Estimates, from a fitted model

Table. ML-estimated static permittivity.
cerium tantalum manganese oxide CeTaMnO6 is 30
Sn0.94Si0.06O2 is 13
Y2GaPSO9 is 10
Ba3Fe(BO3)3 is 12
cubic CsVSeO6 (Fd-3m) is 10
Na2TiH6O6 is 9
zinc cadmium selenide Zn0.02Cd0.98Se is 10
samarium titanium niobium oxide SmTiNbO6 is 34